Values estimated by a neural network for materials that may not exist (not calculations):

We ran ML-r²SCAN on Li2AgAs (P4mm) and found that its static dielectric constant is 20.7.
When Ba15Ca7Si4Ge3N24 (P-1) is calculated with ML-r²SCAN, the static dielectric constant is 22.8.
When Zr2TiN4 (C2) is calculated with ML-r²SCAN, the static dielectric constant is 87.
When MgNF (P-3m1) is calculated with ML-r²SCAN+rVV10 and HSE06, the static dielectric constant is 6.38.
When Ca5Al2P6 (Pbam) is calculated with ML-r²SCAN, the static dielectric constant is 14.7.
When ordered Na4.5Li1.5Zr3Ti2Sn3O19 (C2/m) is calculated with ML-r²SCAN and PBEsol+U, the static dielectric constant is 19.2.
When calcium dodecahydro-closo-dodecaborate (P31c) is calculated with ML-r²SCAN, the static dielectric constant is 4.93.
When AlInFeCu3Te3S3 (C2/m) is calculated with ML-r²SCAN, the static dielectric constant is 13.8.
When HfO(AsO4) (Pna21) is calculated with ML-r²SCAN+U, with HSE06's ε∞, the static dielectric constant is 9.1.
When K5Fe3S6 (I-42d) is calculated with ML-r²SCAN+U and HSE06, the static dielectric constant is 8.5.
When BaTa3Nb3O16 (P21) is calculated with ML-HSE, the static dielectric constant is 55.5.
We ran ML-r²SCAN and r²SCAN+rVV10 on Rb2In4Ag2Se3S3O2 (P1) and found that its static dielectric constant is 9.5.
When ordered Mg0.75Zn0.25P (I-4m2) is calculated with ML-HSEsol, the static dielectric constant is 12.6.
When Ba2CaCd12O15 (P-62c) is calculated with ML-r²SCAN, the static dielectric constant is 16.2.
When AgCd2InS4 (I-42m) is calculated with ML-r²SCAN and r²SCAN+rVV10, the static dielectric constant is 9.0.
When LiUO2(AsO4)·4H2O (P4/n) is calculated with ML-r²SCAN and r²SCAN+rVV10, the static dielectric constant is 6.00.
When indium oxychloride (Pmmn) is calculated with ML-r²SCAN and r²SCAN+rVV10, the static dielectric constant is 7.2.
When LaInN2 (I-42d) is calculated with ML-r²SCAN, the static dielectric constant is 20.8.
We ran ML-r²SCANh on ordered Sn0.5Ge0.5N (P213) and found that its static dielectric constant is 13.9.
We ran ML-HSEsol on Ca5Cd2SnCl16 (Cm) and found that its static dielectric constant is 8.6.
When CaBrCl3 (P-6m2) is calculated with ML-PBE0, the static dielectric constant is 9.1.
When Mn2CrO4 (C2/c) is calculated with ML-r²SCAN+U, with HSE06's ε∞, the static dielectric constant is 10.6.
We ran ML-r²SCAN on PtSnO4 (Cm) and found that its static dielectric constant is 10.5.
We ran ML-r²SCAN on RbPt2Se3 (R-3m) and found that its static dielectric constant is 11.0.